{"formula": "LaAgSnS3", "sg": "Cmcm", "xc": "ML-r2SCAN+rVV10", "predicted minimum direct band gap [eV]": 1.91}